At the ML-r2SCAN level, SrMnAs2 (space group Fmm2) shows an interband imaginary permittivity ε″ at 1.25 eV of 8.
At the ML-r2SCAN level, Ca4Pd2Ti3 (space group P-3m1) shows an interband imaginary permittivity ε″ at 1.25 eV of 26.
At the ML-r2SCAN level, Mg4Mo3As3W9N9 (space group Pm) shows an interband imaginary permittivity ε″ at 1.25 eV of 15.
According to ML-r2SCAN, SrScIn (space group P4/nmm) has an interband imaginary permittivity ε″ at 1.25 eV of 22.
At the ML-r2SCAN level, TiZrCP (space group P-6m2) shows an interband imaginary permittivity ε″ at 1.25 eV of 15.
At the ML-r2SCAN level, La2Ir3GaAs4 (space group P-4m2) shows an interband imaginary permittivity ε″ at 1.25 eV of 20.
At the ML-r2SCAN level, Cs3Al6Sn2C14 (space group P63mc) shows an interband imaginary permittivity ε″ at 1.25 eV of 1.5.
At the ML-r2SCAN level, ordered Hg0.25Zn0.75 (space group Pm-3m) shows an interband imaginary permittivity ε″ at 1.25 eV of 20.
According to ML-r2SCAN, Fe7Cu2 (space group P-31m) has an interband imaginary permittivity ε″ at 1.25 eV of 19.
According to ML-r2SCAN, Y2PtCo3 (space group P42/mmc) has an interband imaginary permittivity ε″ at 1.25 eV of 32.
At the ML-r2SCAN level, BaCa3Al3Au5 (space group P-3) shows an interband imaginary permittivity ε″ at 1.25 eV of 23.
At the ML-r2SCAN level, Y4Co7Si6 (space group Im-3m) shows an interband imaginary permittivity ε″ at 1.25 eV of 25.